Neural-network predictions for real and hypothetical materials (not simulated directly):

Compound & Space group & System & Method & Remark & VBM depth below vacuum [eV] \\
\hline
Ga(OH)$_3$ (02$\bar{2}$1) surface & R$\bar{3}$, no. 148 & - & ML-DFT (r2SCAN) & - & 6.9 \\
ZnInTe$_4$ (1 1 1) surface & Pa$\bar{3}$, no. 205 & - & ML-DFT (r2SCAN) & - & 5.1 \\
LiHg$_2$ScTe$_4$ (1 0 2) surface & I$\bar{4}$2m, no. 121 & - & ML-r2SCAN+rVV10 & - & 5.6 \\
Pr$_2$O$_2$(CO$_3$) & Cmcm, no. 63 & (1 3 1)-oriented surface & ML-DFT (r2SCAN) & 4f levels left out & 5.9 \\
LiCoO2 (100) surface & Pna2_1 & - & ML-DFT (r2SCAN) & - & 4.8 \\
Pm2S3 & I41/amd & (100) surface & ML-r2SCAN+rVV10 & 4f levels left out & 5.5 \\
C$_{18}$H$_{15}$BrNO$_3$P (0 0 1) surface & P$\bar{1}$, no. 2 & - & ML-DFT (r2SCAN) & - & 5.7 \\
Ba$_2$SrLa$_6$S$_{12}$ (1 5 1) surface & C222$_1$, no. 20 & - & ML-DFT (r2SCAN) & - & 5.0 \\